monoclinic Ge4Hf3La2Si in C2; ML-r2SCAN meta-GGA; plasma energy ħω_p: 2.92 eV
tetragonal In5Mg4Sn in P4/mmm; ML-r2SCAN meta-GGA; heat of formation: -0.07 eV per atom
orthorhombic B2Ni5Y in Immm; ML-r²SCAN, quasi-harmonic to first order; mean linear thermal expansion coefficient at 300 K from r2SCAN: 10.0 ×10⁻⁶ K⁻¹
crystalline TaZrN2/HfO2 interface; ML-r2SCAN meta-GGA (remark: a learned potential made the glass); unrelaxed Wad: 1.23 J/m^2